monoclinic Rb2Mg2Se3 (C2/m) by ML-r2SCAN+rVV10 shifted to the HSE06 gap -> efficiency of an ideal solar cell 0.5 μm thick by direct absorption 2 %